Surrogate-model predictions (not calculations)

At the ML-DFT-r2SCAN level, Ni₇Sn₂ in C2/m shows a Debye-averaged speed of sound of 2.90 km s⁻¹.
According to ML-DFT-r2SCAN, ScCdAsSe in R3m (evaluated at temperature T = 300 K) has a median group velocity vg of the heat carriers of 2.03 km s⁻¹.
According to ML-DFT-r2SCAN, CrTaSi in Pnma has an ε2^inter(2 eV) of 24.7.
According to ML-DFT-r2SCAN, CaTaF₇ (calcium heptafluorotantalate) in P2₁/m has a phonon free energy at 298 K of 21 meV per atom.
At the ML-DFT-r2SCAN level, Ta₈Ge in Pmc2₁ shows an ε2^inter(0.75 eV) of 65.
According to ML-r²SCAN+rVV10, Nb5SnGeSb5 in P-31m (remark: probably metallic, and in good metals electrons carry most of the heat) has a theoretical minimum κL of 0.779 W m-1 K-1.
According to ML-DFT-r2SCAN, PuBa₃N₄ in Fmm2 has an atomisation energy per atom of 4.50 eV/atom.
According to ML-DFT-r2SCAN, SrScGe₂ in P4/mmm has a cohesive energy including spin-orbit coupling of 3.96 eV/atom.